1. Ga3Ge2O14Sr3Ta (space group P321): ML-r²SCAN ε(0) 14.4
2. HfO2 with an AuW metal gate, with 4.5 O/nm² at the interface: ML-r²SCAN (remark: a learned potential made the glass) unrelaxed interfacial separation energy per unit area 2.67 J m-2
3. ClFGa2GeO4 (space group P1), at 300 K: ML-r²SCAN isotope-pure lattice thermal conductivity (LTC) 8.1 W/m·K
4. Ba5P2O2 (space group Ima2), (031) surface: ML-r2SCAN+rVV10 γ_surf 0.60 J m-2
5. Ni with Ca in solid solution (850 K): ML-r²SCAN ΔG_seg at grain boundaries -1.59 eV
6. GeO6RuSi (space group P-421m): ML-HSE effective mass of holes 1.96 mₑ
7. BiLi3S3 (space group R-3): ML-HSE formation enthalpy -1.04 eV atom⁻¹
8. film of Ta2Ni(211) on CaAgAs(0001): ML-r2SCAN+rVV10 with HSE06 band edges (remark: this method failed a lab check) ΦBn 0.04 eV